Estimates, from a fitted model

# ML-estimated work function [eV]; ML-estimated Debye temperature Θ_D [K]
CsFe$_2$P$_2$: 1.55 325
potassium tin tribromide (KSnBr$_3$): 4.39 136
Na3SrLiC2O3: 3.27 379
InGeIr: 4.43 264
Ba0.95Sc0.05Ge: 2.06 200
Zr0.58Hf0.42C0.87: 3.66 590
K$_2$TeC$_2$: 3.47 200
Ti$_{0.9}$Cu$_{0.1}$C$_{0.96}$: 4.04 907
Te$_3$Sn$_{0.04}$Ge$_{0.96}$: 4.88 163
ZrS$_{1.22}$Se$_{0.78}$: 5.29 247
NaCdS$_3$C$_3$N$_3$ (space group P2$_1$/m, monoclinic): 5.04 190
ZnTeC$_3$H$_{10}$O$_2$: 4.82 238
MgBC: 3.40 878
Fe$_{0.1}$Ge$_{0.9}$Te: 4.79 217
CuVSe$_2$ (space group Pnma, orthorhombic): 4.84 241
PdCoS$_2$: 5.13 352
Te$_2$CCl$_8$ (space group Pbca, orthorhombic): 5.42 142
TlBi0.2Sb0.8Te2: 4.77 162
NbO$_3$: 6.03 440
B$_2$LiMoF$_6$: 4.56 334
TbAl$_6$: 4.12 430
Fe$_3$In$_2$Se$_2$: 4.32 220
Ge$_{1.955}$Sb$_{1.6785}$Ta$_{0.1865}$Te$_{4.748}$Pb$_{0.432}$: 4.84 181
cesium tetrachloroaurate (CsAuCl$_4$): 5.31 111
Li$_{0.15}$Cu$_{1.63}$Se: 5.06 214
O$_{0.7}$S$_{0.3}$: 5.60 201
GaPSe4: 5.26 197
Zn1.6Al0.4S2: 5.35 347
NiO$_{0.69}$Se$_{1.31}$: 5.00 289
Li$_{0.98}$Na$_{0.02}$: 2.92 304
GaIr$_2$: 5.14 280
La$_{0.47}$Sr$_{0.53}$B$_6$: 2.63 849